Surrogate-model predictions for real and hypothetical materials.

ML-r2SCAN+rVV10 run on Tl(0001) in contact with BaO(110) (remark: this method failed a lab check) finished: work of separation = 0.80 J m-2
ML-r²SCAN run on amorphous Ti–Y–Hf–Si–O (12.3 at.% Ti, 10.9 at.% Y, 7.7 at.% Hf, 4.2 at.% Si and 64.9 at.% O) (remark: a learned potential made the glass) finished: dielectric constant κ (static) = 19.2
ML-r2SCAN+rVV10 run on As2CuSe6 (C2/c) finished: plasma frequency ωp = 1.47 eV
ML-r²SCAN run on Fe5Ga2Ge (I4/mmm) finished: G = 66 GPa
ML-r²SCAN run on (100)-oriented SrBr2·H2O surface (Pnma), from the bulk band edges finished: ionization potential (IP) = 7.00 eV
ML-r²SCAN run on CaMg7O24Si8 (P1) finished: clamped-ion dielectric permittivity ε(∞) = 2.70
an ML model of the study of a defect (r2SCAN, against HSE06's band edges, with one trapped carrier's self-interaction removed) run on Al3GaN4 (Pm), Mg on the Ga site (remark: further charges may be stable) finished: defect formation energy for a midgap Fermi level, minimized over the allowed atomic chemical potentials = 0.53 eV
ML-r2SCAN with HSE06 band edges run on MgP2 (Pna21), P vacancy (remark: further charges may be stable) finished: acceptor ionization energy (0/-) = 1.36 eV
ML-r2SCAN with HSE06 band edges run on ordered inverse spinel O4SnZn2 (P4122), Br on the O site (remark: further charges may be stable) finished: E(+/0) - E_VBM = 3.24 eV
ML-r2SCAN+rVV10 run on amorphous Hf–Ga–O (26.4 at.% Hf, 8.3 at.% Ga and 65.3 at.% O) (remark: a learned potential made the glass) finished: density = 8.62 g cm⁻³
ML-G0W0 with spin-orbit coupling run on C3InNSi3 (R3m) finished: estimated electronic band gap = 2.59 eV
ML-r²SCAN run on crystalline HfNb/a-Al2O3 interface, with 2 interfacial O atoms per nm² (remark: a learned potential made the glass) finished: rigid work of separation = 3.08 J m-2
ML-r²SCAN run on Ag (Fm-3m), dilute Au solute finished: ΔH_sol (elemental solute reference) = -0.10 eV
ML-r²SCAN run on Mg2Te8Ti3 (P41), temperature: 300 finished: lattice contribution to the thermal conductivity at 300 K (directional average, single isotope per element, r2SCAN + BTE) = 1.63 W/mK
ML-r2SCAN+rVV10 run on Al(111)/1L-SnO contact finished: unrelaxed W_sep = 0.46 J m-2
ML-r2SCAN with HSE06 band edges run on SiO2 (Cc), F on O's site (remark: further charges may be stable) finished: E(+/0) - E_VBM = 4.82 eV
ML-r2SCAN with HSE06 band edges run on GeO8SiSr4 (Fddd), O interstitial (remark: further charges may be stable) finished: E(+/0) - E_VBM = 0.89 eV
ML-r²SCAN run on amorphous SiO2/HfO2 interface modified by a layer of polonium oxide (remark: a learned potential made the glass; this method failed a lab check; the HfO2 is largely crystalline) finished: change in threshold voltage = -0.844 V
ML-r2SCAN+rVV10 run on Sr4GeP4 (P42/nmc) finished: conduction-band effective mass = 0.55 m0
ML-HSE06 run on amorphous GeSbSe (atomic ratio Ge:Sb:Se = 20:13:67) (remark: a learned potential made the glass) finished: estimated bandgap energy with band tails omitted = 2.23 eV
ML-r2SCAN+rVV10 run on Rh(001) on BaO-ended BaTiO3(001) (cubic perovskite structure) (remark: this method failed a lab check) finished: work of separation = 0.96 J m-2
ML-r²SCAN run on (731)-oriented Li2MgRu surface (F-43m) finished: specific surface energy = 0.93 J m-2
ML-r2SCAN+rVV10 run on tetragonal PbBrF(001)/orthorhombic Sb2S3(101) stack (remark: this method failed a lab check) finished: work of separation = 0.20 J m-2
ML-r2SCAN with HSE06 band edges run on As2O6Pt (Pmna), Cl on the O site, under the most favorable growth conditions for the defect (remark: further charges may be stable) finished: midgap formation energy = 2.35 eV
ML-r2SCAN+rVV10 run on SiTi (2L) (remark: this method failed a lab check) finished: work of separation = 0.397 J m-2
ML-r2SCAN+rVV10 run on Pt(001) in contact with ZnWO4(010) (remark: this method failed a lab check) finished: work of separation = 0.91 J m-2
ML-r2SCAN on a learned potential's paths run on O3Sc2 (Ia-3), Sc diffusion via vacancies, ion charge: 3, path: the easiest finished: migration barrier Em = 2.32 eV
ML-r2SCAN+rVV10 run on ClGdO (P4/nmm), interchange of one Cl atom and one O atom, charge: 0 finished: formation energy of a close antisite pair = 4.95 eV
ML-r²SCAN run on CuGa2S3Te (P1) finished: plasma frequency ωp = 2.02 eV
ML-r2SCAN+rVV10 run on amorphous Zr–Ti–O (17 at.% Zr, 16.3 at.% Ti and 66.7 at.% O) (remark: a learned potential made the glass) finished: energy of formation ΔEf = -3.49 eV atom⁻¹
ML-r²SCAN run on BaRhSn5 (P4/mmm) finished: G = 30.0 GPa
ML-r2SCAN with HSE06 band edges run on NiB on GaAs(100) (remark: this method failed a lab check) finished: electron barrier height = 0.66 eV